Formula  Space group  System  Theory  Remark  Result
SiTeSe glass (atomic ratio Si:Te:Se = 22:42:36)  -  -  ML-r2SCAN+rVV10  a learned potential made the glass  E-modulus 14 GPa
Pmmm KAuO2(001) on Fm-3m K2O(111)  -  -  ML-r2SCAN+rVV10 with HSE06 band edges  -  VBO (KAuO2 relative to K2O) -0.9 eV
Zn7BeNb8P48  P1  -  ML-r²SCAN  -  shear modulus μ 57 GPa
Sm3B5O12  P2/c  -  ML-r²SCAN  without LO-TO splitting  maximum zone-center phonon frequency (no LO-TO splitting) 1255 cm^-1
SrBe3O4 (strontium beryllium oxide)  Pmn21  (010) surface plane  ML-r²SCAN  -  VBM depth below vacuum 5.1 eV
1L SnSe contacted by NbSe2  -  -  ML-r2SCAN+rVV10 with HSE06 band edges  this method failed a lab check  Ec − EF at the interface 1.6 eV
anti-bixbyite Mg3P2(110) covered by cubic LuS(100)  -  -  ML-r2SCAN+rVV10  this method failed a lab check  work of separation W_sep 1.0 J/m^2
Hf17.8Ta9.1Y5.6Sc2.4O54.7N10.4 glass  -  -  ML-r2SCAN+rVV10  a learned potential made the glass  energy of formation -3.3 eV atom⁻¹
diamond(110) covered by TiTe  -  -  ML-r2SCAN with HSE06 band edges  this method failed a lab check  Ec − EF at the interface 4.2 eV
intermetallic SmNi9In2 (111) surface  P4/mbm  -  ML-r²SCAN  -  E_ads of OH (r2SCAN) -1.1 eV
SrZr0.75Sn0.25O3/Sr0.5Pb0.5HfO3 on BaZrO3(001)  -  -  an ML model of a dielectric-dependent hybrid with spin–orbit coupling  this method failed a lab check  CBO (Sr0.5Pb0.5HfO3 relative to SrZr0.75Sn0.25O3) -0.5 eV
RbBiS2 (rubidium bismuth sulfide)  P-62m  -  ML-r2SCAN+rVV10  -  formation enthalpy -0.9 eV atom⁻¹
HfTaCAs  P-6m2  -  ML-r²SCAN  -  electron-phonon resistivity at 300 K 21 micro-ohm cm
TiVPAs  P-62c  -  ML-r²SCAN  -  plasma energy ħω_p 1.9 eV
Ba2AgSbRh2O8  P-3m1  O vacancy (V_O), in the growth that favours it most  ML-r2SCAN with HSE06 band edges  further charges may be stable  formation energy ΔEf with the Fermi level at the center of the bandgap 1.7 eV
1L HfS2 contacted by Sb(0001)  -  -  ML-r2SCAN+rVV10  -  unrelaxed work of adhesion 0.3 J/m^2